| formula | theory | remark | result |
|---|---|---|---|
| triclinic HfZrO4(001) [baddeleyite (001)]/SrO2(001) interface | ML-r2SCAN+rVV10 with HSE06 band edges | - | valence-band offset (HfZrO4 minus SrO2) -0.72 eV |
| La4O4Se3(100)/Sr2Nb2O7(010) interface, fit 2 | ML-r2SCAN+rVV10 with HSE06 band edges | - | valence-band offset (La4O4Se3 minus Sr2Nb2O7) 2.67 eV |
| SrY2O4(100)/YOF(0001) interface | ML-r2SCAN+rVV10 with HSE06 band edges | - | valence-band offset (SrY2O4 minus YOF) 1.81 eV |
| cubic BN(110)/Zn3P2(001) interface | ML-r2SCAN+rVV10 with HSE06 band edges | - | valence-band offset (BN minus Zn3P2) -3.48 eV |
| R-3c AlF3(01-12) on P3221 SiO2(10-10) | ML-r2SCAN+rVV10 with HSE06 band edges | - | valence-band offset (AlF3 minus SiO2) -1.81 eV |
| SrZnF4(001)/ZnO(10-10) interface | ML-r2SCAN+rVV10 with HSE06 band edges | - | valence-band offset (SrZnF4 minus ZnO) -2.89 eV |
| OsAl2(001)/GdTaO4(001) interface | ML-r2SCAN+rVV10 with HSE06 band edges | 4f levels left out | valence-band offset (OsAl2 minus GdTaO4) 3.95 eV |
| CaO2(001)/BeAl2O4(101) interface | ML-r2SCAN+rVV10 with HSE06 band edges | - | valence-band offset (CaO2 minus BeAl2O4) 1.11 eV |
| cubic CsPbBr3(110)/GaP(110) interface | ML-r2SCAN+rVV10 with HSE06 band edges | - | valence-band offset (CsPbBr3 minus GaP) 0.04 eV |
| Ba3P14(010)/cubic Sn(100) interface | ML-r2SCAN+rVV10 with HSE06 band edges | - | valence-band offset (Ba3P14 minus Sn) -1.72 eV |
| P-4m2 InGaP2(100) [zincblende (110)] on I-42d ZnCN2(110) | ML-r2SCAN+rVV10 with HSE06 band edges | - | valence-band offset (InGaP2 minus ZnCN2) 1.61 eV |
| SrSe(100)/BaAgP(10-10) interface | ML-r2SCAN+rVV10 with HSE06 band edges | - | valence-band offset (SrSe minus BaAgP) -1.95 eV |
| C2/m SrBi2O4(100) on Pm-3m PbTiO3(110) | ML-r2SCAN+rVV10 with HSE06 band edges | - | valence-band offset (SrBi2O4 minus PbTiO3) -0.08 eV |
| MgGeP2(100)/MnF2(101) interface | ML-r2SCAN+rVV10 with HSE06 band edges | - | valence-band offset (MgGeP2 minus MnF2) 1.76 eV |
| ScAlN2(100) [wurtzite (11-20)]/SrTiO3(110) interface | ML-r2SCAN+rVV10 with HSE06 band edges | - | valence-band offset (ScAlN2 minus SrTiO3) 1.90 eV |
| ZnSe2(110)/rhombohedral BaTiO3(11-20) interface | ML-r2SCAN+rVV10 with HSE06 band edges | - | valence-band offset (ZnSe2 minus BaTiO3) 2.46 eV |
| KF(100)/CuInS2(101) interface | ML-r2SCAN+rVV10 with HSE06 band edges | - | valence-band offset (KF minus CuInS2) -3.16 eV |
| P4/nmm LaCuOS(102) on Cmcm InPO4(010) | ML-r2SCAN+rVV10 with HSE06 band edges | - | valence-band offset (LaCuOS minus InPO4) 3.31 eV |
| PbTi3O7(001)/Li2ZrF6(10-10) interface | ML-r2SCAN+rVV10 with HSE06 band edges | - | valence-band offset (PbTi3O7 minus Li2ZrF6) 4.02 eV |
| cubic HfO2(110)/MgTe(11-20) interface | ML-r2SCAN+rVV10 with HSE06 band edges | - | valence-band offset (HfO2 minus MgTe) -2.73 eV |
| ZnTe(111)B/Mg4Ta2O9(0001) interface | ML-r2SCAN+rVV10 with HSE06 band edges | - | valence-band offset (ZnTe minus Mg4Ta2O9) 2.68 eV |
| KMgH3(110)/Zr3GeO8(101) interface | ML-r2SCAN+rVV10 with HSE06 band edges | - | valence-band offset (KMgH3 minus Zr3GeO8) 1.74 eV |
| Cu2HgSiTe4(001)/Se(10-10) interface | ML-r2SCAN+rVV10 with HSE06 band edges | - | valence-band offset (Cu2HgSiTe4 minus Se) 0.76 eV |
| ZnO(10-10)/TeO3(11-20) interface | ML-r2SCAN+rVV10 with HSE06 band edges | - | valence-band offset (ZnO minus TeO3) 1.81 eV |